Estimates, from a fitted model

# ML-estimated mean atomic volume [Å³]; ML-estimated melting point [kelvin]; ML-estimated thermal conductivity κ [W/m·K]
LiMo2P3F13 (P-1) 14.30 637 1.8
In2HfLi2S6 21.0 1264 1.3
CuYb4H4Se4O13 12.80 1148 2.3
AlLi3S3 17.98 1296 3.9
BaGa3Cu 21.4 1065 25
CuFe8Y2O16 11.22 1734 4.8
Na21Tl3Te12O16 (R-3c) 22.0 905 1.0
Cu9Mn3Dy2As7 15.78 1295 2.8